Predictions of a model fitted to DFT for materials that may not exist (not simulated directly):

ML-HSE06 hybrid DFT run on Ca2PtAlO6 (P21/c) finished: estimated electronic band gap = 0.00 eV
ML-HSE06 hybrid DFT run on Gd4NiSi3O13 (P63), (11-20) surface, from the bulk band edges finished: VBM depth below vacuum = 5.94 eV
ML-r2SCAN+rVV10 run on amorphous Si14As86 (remark: a learned potential made the glass) finished: density = 4.39 g/cm3
ML-r2SCAN+rVV10 with HSE06 band edges run on film of PaN (110) on RbCaF₃ (110) (remark: this method failed a lab check) finished: ΦBn = 1.32 eV
ML-r2SCAN meta-GGA run on Sc₂Pt/AlGaAs₂ (110) stack finished: interfacial energy = -0.22 J/m²
ML-r2SCAN+rVV10 run on a-SiHfBOxNy (Si:Hf:B = 64:19:17, O:N = 70:30) (remark: a learned potential made the glass) finished: E = 103 GPa
ML-r2SCAN meta-GGA run on V5Sn4 (P41212), (201) surface finished: work function φ = 4.41 eV
ML-HSE06 hybrid DFT run on monoclinic Ge(SO₃)₂ (P2₁/c, #14), As-on-O substitution (remark: further charges may be stable) finished: ε(0/-) − Ev = 3.59 eV
ML-HSE06+SOC run on ZnS0.5Te0.5/GaAs on GaAs(001) (remark: this method failed a lab check) finished: valence band lineup (ZnS₀.₅Te₀.₅ measured from GaAs) = -0.38 eV
ML-r2SCAN+rVV10 run on a-Sn₀.₇₅In₀.₂Y₀.₀₅O₁.₈₇₅ (remark: a learned potential made the glass) finished: E = 125 GPa
ML-r2SCAN+rVV10 run on tetragonal Y₃Bi₂Te (I4/m, #87) finished: plasma energy = 3.69 eV
ML-r2SCAN+rVV10 run on monolayer InSe on W(110) finished: ideal work of separation (unrelaxed) = 4.24 J/m²
ML-r2SCAN meta-GGA run on triclinic FrK₂SrSnAs₃ (P1̄, #2) finished: static relative permittivity = 13.4
ML-r2SCAN+rVV10 with HSE06 band edges run on monolayer GaTe on Ir(100) (remark: this method failed a lab check) finished: ΦBn = 0.92 eV
ML-r2SCAN+U run on trigonal K₃BaCoTePbO₁₀ (P321, #150) finished: rigidity modulus = 28.7 GPa
ML-r2SCAN meta-GGA run on cubic BaSr₆Mg₃Zn₃Ga₂ (Fm3̄m, #225), single Mg ↔ Zn site swap, charge: 0 finished: ΔE for site exchange of a nearby atom pair = 0.21 eV